Values estimated by a neural network for known or invented materials (not calculations).

With ML-r2SCAN+U, we obtain for Co₂(AsO₄)F (space group P2₁/m) (at T = 300 K) a phonon frequency below which 90% of the heat is carried of 164 1/cm.
Calculations on Mg₄PdPbF₁₆ (space group C2/m) (at T = 300 K) with ML-r2SCAN+U yield a phonon frequency below which 90% of the heat is carried of 217 1/cm.
Calculations on ZnMg₆CuO₈ (space group P4/mmm) (at T = 300 K) with ML-r2SCAN+U yield a phonon frequency below which 90% of the heat is carried of 304 1/cm.
With ML-r2SCAN+U, we obtain for V₃Cr₃GaWO₁₃ (space group P-1) (at T = 300 K) a phonon frequency below which 90% of the heat is carried of 183 1/cm.
Calculations on BaW₂PoO₉ (space group P2₁) (at T = 300 K) with ML-r2SCAN yield a phonon frequency below which 90% of the heat is carried of 336 1/cm.
Calculations on Ga12BiSb11As4 (space group C2221) (at 300 K) with ML-r2SCAN+rVV10 yield a phonon frequency below which 90% of the heat is carried of 84 1/cm.
With ML-r2SCAN, we obtain for LiAgAl₂S₄ (space group Pc) (at T = 300 K) a phonon frequency below which 90% of the heat is carried of 167 1/cm.
Calculations on LiZn2GaTe2S2 (space group Cm) (at 300 K) with ML-r2SCAN+rVV10 yield a phonon frequency below which 90% of the heat is carried of 78 1/cm.
Calculations on Nd₂In₃Bi₃Te₆S₆ (space group R-3) (at T = 300 K) with ML-r2SCAN+rVV10 yield a phonon frequency below which 90% of the heat is carried of 78 1/cm.
With ML-r2SCAN, we obtain for BaSbF₇ (space group P-3m1) (at T = 300 K) a phonon frequency below which 90% of the heat is carried of 271 1/cm.
With ML-r2SCAN+U, we obtain for BaCoPO4 (space group P21/c) (at 300 K) a phonon frequency below which 90% of the heat is carried of 137 1/cm.
Calculations on MgIn₂TiO₆ (space group R3) (at T = 300 K) with ML-r2SCAN yield a phonon frequency below which 90% of the heat is carried of 137 1/cm.